ML estimates for real and hypothetical materials (not calculations):

amorphous SiO2/HfO2 with an oxide layer of 50% Sc and 50% Yb
functional: ML-r2SCAN
remark: a learned potential made the glass; this method failed a lab check; the HfO2 is largely crystalline
Vth change: -0.179 V

BiZr$_{2}$Hf$_{8}$B$_{2}$C (P2$_{1}$/m, No. 11)
functional: ML-r2SCAN, from the Fermi surface
mean plasma energy ħω_p: 2.28 eV

Cu$_{6}$Zn$_{22}$Nd$_{7}$Ge$_{8}$ (Cmcm, No. 63)
functional: ML-r2SCAN
formation energy per atom: -0.43 eV per atom

AlSi$_{3}$N$_{5}$ (P6$_{3}$, No. 173)
functional: ML-r2SCAN
remark: without LO-TO splitting
ω$_{max}$(Γ): 1136 1/cm

SnInV$_{4}$B$_{2}$ (P$\bar{6}$m2, No. 187)
functional: ML-r2SCAN
formation energy per atom: -0.38 eV per atom

SrBiO2Br (Cmcm), Pb on Bi's site
functional: ML-r2SCAN with HSE06 band edges
remark: further charges may be stable
transition level ε(0/-) measured from the VBM: 1.28 eV

ordered Mg$_{3}$Ga$_{2}$Se$_{1.5}$S$_{4.5}$ (P$\bar{4}$, No. 81)
functional: ML-r2SCAN
K$_{0}$: 47.8 GPa

Sc2TiSnO6 (P63/mcm)
functional: ML-HSE06
high-frequency relative permittivity: 4.66

As2S3 (Pnma), S and As on each other's sites, charge: 0
functional: ML-r2SCAN+rVV10
antisite pair formation energy (nearby sites): 1.76 eV

AuLaRaS$_{3}$ (Cmcm, No. 63)
functional: ML-r2SCAN+rVV10, without spin-orbit coupling, over all directions
effective mass of electrons: 0.66 m_e

VIr3 on GaAs(001)
functional: ML-r2SCAN
energy per unit interface area: 1.22 J/m²

Mg$_{5}$Si$_{5}$Ag$_{2}$Pd$_{3}$ (Amm2, No. 38), neutral Si vacancy (VSi), Si-rich
functional: ML-r2SCAN
defect formation energy: 0.64 eV

SiSbP (Pm)
functional: ML-r2SCAN+rVV10
effective mass of electrons: 0.32 m_e

NiAsO$_{3}$ (P$\bar{1}$, No. 2), (110) facet, from the bulk band edges
functional: ML-HSE06
IP: 7.49 eV

Ta$_{2}$O$_{5}$ (C2/m, No. 12)
functional: ML-GW (G₀W₀@r2SCAN)
predicted E$_{gap}$: 4.47 eV

Ir$_{5}$MoTa$_{4}$ (P4/mmm, No. 123)
functional: ML-r2SCAN
shear modulus: 131 GPa